Surrogate-model predictions

At the ML-r2SCAN level, trigonal Sc2Ti6AlCu12 (space group P-3m1) shows a bare plasma frequency ωpl of 2.22 eV.
At the ML-r2SCAN level, tetragonal Au5WPd4 (space group P4/mmm) shows a bare plasma frequency ωpl of 5.45 eV.
According to ML-r2SCAN, orthorhombic Sc2ZrIr2In3 (space group Amm2) has a bare plasma frequency ωpl of 3.75 eV.
At the ML-r2SCAN level, orthorhombic Al9Ni10Ru2Au3 (space group Amm2) shows a bare plasma frequency ωpl of 3.27 eV.
At the ML-r2SCAN+rVV10 level, La3HfSe6 (space group P-3c1) shows a bare plasma frequency ωpl of 1.43 eV.
According to ML-r2SCAN, monoclinic Ge5Ru (space group C2/m) has a bare plasma frequency ωpl of 2.03 eV.
At the ML-r2SCAN level, monoclinic LaCu3As4Ir3 (space group Cc) shows a bare plasma frequency ωpl of 2.42 eV.
At the ML-r2SCAN level, TiPdSi (space group P21/m) shows a bare plasma frequency ωpl of 1.60 eV.
According to ML-r2SCAN, Au8Ge3Bi3 (space group P4/nmm) has a bare plasma frequency ωpl of 4.51 eV.
At the ML-r2SCAN level, SrYZr2N4 (space group R3m) shows a bare plasma frequency ωpl of 3.87 eV.
At the ML-r2SCAN level, Y2RhZn (space group P4/mmm) shows a bare plasma frequency ωpl of 4.79 eV.
According to ML-r2SCAN, orthorhombic La4PN2 (space group Cmcm) has a bare plasma frequency ωpl of 2.29 eV.